Surrogate-model predictions

At the ML-predicted HSE06 level, the Sc_Zn-W_Zn pair in InGaZnO4 [P2/m] (an ordered alloy) (remark: shallow levels aren't counted) shows a +3/+2 thermodynamic level (from VBM) of 2.44 eV.

At the ML-predicted HSE06 level, a complex of substitutional Be on the Mo site and a single Mo vacancy at nearest-neighbour separation in bulk 2H-MoS2 (remark: shallow levels aren't counted) shows a thermodynamic -2/-3 level above the valence band of 1.24 eV.

At the ML-estimated HSE06 level, a single Si atom replacing O directly beside an interstitial N atom in monoclinic HfO2 (remark: shallow levels aren't counted) shows a transition level above valence band (+5/+3) of 1.8 eV.

At the ML-HSE06 level, the Ge_Al-Sn_La complex in rhombohedral LaAlO3 [R-3c] (remark: shallow levels aren't counted) shows a thermodynamic +2/0 level above the valence band of 3.72 eV.

At the surrogate HSE06 level, Re on W's site next to interstitial Li in bulk 2H-WSe2 (remark: shallow levels aren't counted) shows a +2/+1 ionization level above the VBM of 0.65 eV.

According to surrogate HSE06, a complex of substitutional N on the O sublattice and Zn in place of one Hf atom in zircon-type HfSiO4 (remark: shallow levels aren't counted) has a position of the +4/+3 level above the VBM of 0.38 eV.

At the estimated HSE06 level, the first-neighbour pair formed by the As-on-N substitution and one As atom in place of a host N atom in wurtzite AlN (remark: shallow levels aren't counted) shows a location of ε(+3/+2) above the valence band edge of 0.29 eV.

According to surrogate HSE06, the Ga_B-Na_B complex in bulk hexagonal BN (remark: shallow levels aren't counted) has a 0/-1 charge-state transition energy above the VBM of 2.29 eV.

At the ML-predicted HSE06 level, a complex of the Ga-on-Al substitution and one S atom in place of a host O atom at nearest-neighbour separation in alpha-Al2O3 [R-3c] (remark: shallow levels aren't counted) shows a ε(0/-2) − E_V of 7.25 eV.

According to ML-HSE06, the first-neighbour pair formed by In on the Ti sublattice and substitutional Fe on the Ti site in anatase TiO2 (remark: shallow levels aren't counted) has a E(-1/-2) − E_VBM of 1.55 eV.

At the ML-predicted HSE06 level, a complex of O substituting for C and a Pd_C substitution in diamond (C) (remark: shallow levels aren't counted) shows a location of ε(+1/0) above the valence band edge of 1.41 eV.

At the ML-estimated HSE06 level, one Si atom in place of a host Al atom paired with an interstitial Co atom at nearest-neighbour distance in zinc-blende AlAs (remark: shallow levels aren't counted) shows a +1/0 thermodynamic level (from VBM) of 1.87 eV.

At the ML-estimated HSE06 level, C at an interstitial site with a vacancy left by a missing Ga atom as its nearest neighbour in β-Ga2O3 (remark: shallow levels aren't counted) shows an energy of the 0/-1 transition above the valence band top of 2.1 eV.

At the estimated HSE06 level, the Sc_Hf-V_Hf complex in HfZrO4 [Pc] (an ordered alloy) (remark: shallow levels aren't counted) shows a (-3/-5) level measured from the valence band maximum of 2.15 eV.

According to ML-HSE06, a complex of one Li atom in an interstitial position and Bi on the Si sublattice at nearest-neighbour separation in silicon (remark: shallow levels aren't counted) has a transition level for +2/+1 relative to the VBM of 0.78 eV.

According to ML-HSE06, the Au_Si-H_i pair in 4H-SiC [P63mc] (remark: shallow levels aren't counted) has a ε(+1/0) − E_V of 0.17 eV.